## ZrOs2 on 4H-SiC(0001)
ML-r2SCAN meta-GGA results
interface energy: 1.13 J/m²